# Approximate values from a learned model (not first-principles results)

an ML model of the study of adsorption in HSE06+D4 (starting from r²SCAN+rVV10's structures) predicts that the (110) facet of Ti-Al compound TiAl (Pm-3m, No. 221) has a CO adsorption energy (HSE06+D4) of -2.50 eV.

ML-RPBE gives the (100) facet of Li-V-Au compound LiV4Au8 (F-43m, No. 216) an E_ad of H using RPBE of 0.13 eV.

ML-RPBE predicts that the (103) facet of calcium platinum phosphide (CaPt3P) (I4mm, No. 107) has an OH adsorption energy (RPBE) of -0.42 eV.

an ML model of the study of adsorption in HSE06 (starting from r²SCAN+rVV10's structures) gives the (201) facet of tin telluride (SnTe2) (Pa-3, No. 205) a ΔE_H* (HSE06) of 0.41 eV.

ML-DFT (r2SCAN) predicts that the (101) facet of Ca-Zn-Ga compound Ca2ZnGa3 (Fmmm, No. 69) has an energy of adsorption of NH3 (r²SCAN meta-GGA) of -0.81 eV.

an ML model of the study of adsorption in HSE06+D4 (starting from r²SCAN's structures) gives the (0001) facet of Ni2FTe2 (P6_3/mmc, No. 194) a CO adsorption energy (HSE06+D4) of -0.15 eV.

an ML model of the study of adsorption in HSE06+D4 (starting from r²SCAN's structures) gives the (001) facet of Sr-Ag-Al compound Sr3Ag3Al2 (Cmcm, No. 63) a COOH adsorption energy (HSE06+D4) of -2.18 eV.

ML-RPBE predicts that the (20-1) facet of Nb5Fe7Cu7Ni14W2 (P-1, No. 2) has an E_ad of Cl using RPBE of -1.69 eV.

ML-RPBE predicts that the (10-10) facet of scandium iridium boride (ScIr3B4) (P6_3/m, No. 176) has an E_ad of N using RPBE of -0.87 eV.

ML-RPBE predicts that the (110) facet of hafnium molybdenum cobalt silicide (HfMoCo2Si2) (I4/mmm, No. 139) has an E_ad of N using RPBE of -1.34 eV.

ML-RPBE predicts that the (11-20) facet of Co5B2H15C3 (R-3m, No. 166) has an E_ad of H using RPBE of 0.10 eV.

ML-DFT (r2SCAN) predicts that the (001) facet of thulium vanadium silicide (TmVSi) (P4/nmm, No. 129) has a hydrogen adsorption energy calculated with the r²SCAN functional of -0.51 eV.

an ML model of the study of adsorption in HSE06+D4 (starting from r²SCAN's structures) predicts that the (102) facet of MgGa2SiN4 (I-42m, No. 121) has a ΔE_N* (HSE06+D4) of 1.65 eV.

ML-RPBE gives the (201) facet of Ca-Ni-In compound Ca2Ni2In (P4/mbm, No. 127) an OH adsorption energy (RPBE) of -1.34 eV.

ML-DFT (r2SCAN) gives the (100) facet of Ru-Zn-Ga compound Ru5ZnGa6 (Immm, No. 71) a carbon adsorption energy calculated with the r²SCAN functional of 2.25 eV.

an ML model of the study of adsorption in HSE06+D4 (starting from r²SCAN's structures) predicts that the (110) facet of Sc-Pd-Ni compound Sc2PdNi2 (Immm, No. 71) has a ΔE_H* (HSE06+D4) of -0.93 eV.

an ML model of the study of adsorption in HSE06+D4 (starting from r²SCAN's structures) predicts that the (010) surface of KIrPtSnAs (Imm2) has a ΔE_H* (HSE06+D4) of 0.03 eV.

ML-DFT (r2SCAN) predicts that the (011) facet of HoCr4Ni6Ge8Rh3 (Imma, No. 74) has an oxygen adsorption energy calculated with the r²SCAN functional of -1.01 eV.

an ML model of the study of adsorption in HSE06 (starting from r²SCAN+rVV10's structures) predicts that the (001) facet of cesium rubidium hafnium selenide (CsRbHfSe3) (P2_1/m, No. 11) has a CO adsorption energy (HSE06) of -0.27 eV.

ML-DFT (r2SCAN) predicts that the (100) facet of U-Co-Ir-Rh compound UCo4Ir3Rh24 (Fm-3m, No. 225) has an energy of adsorption of OH (r²SCAN meta-GGA) of -0.57 eV.

ML-RPBE predicts that the (101) surface of InAl3As4 (I-42m) has a CO adsorption energy (RPBE) of -0.44 eV.

an ML model of the study of adsorption in HSE06 (starting from r²SCAN's structures) predicts that the (110) facet of Rh-Al compound RhAl (Pm-3m, No. 221) has a ΔE_S* (HSE06) of -1.40 eV.

ML-DFT (r2SCAN) predicts that the (211) facet of Dy12Pb4B3C (Im-3m, No. 229) has an energy of adsorption of CH3 (r²SCAN meta-GGA) of -0.51 eV.

ML-RPBE predicts that the (010) surface of Fe3Cu3Ni2 (Pmm2) has an E_ad of S using RPBE of -1.78 eV.